formula	symmetry	theory	result
Au2CaSbSe2S2	#5	ML-r2SCAN and r2SCAN+rVV10	high-frequency relative permittivity 8.5
lithium fluoride	#216	ML-r2SCAN meta-GGA	high-frequency relative permittivity 1.86
Li3KGeO4	#186	ML-r2SCANh	high-frequency relative permittivity 2.65
FeBaS2O3	#8	ML-r2SCAN meta-GGA	electronic contribution to the dielectric constant from r2SCAN 4.34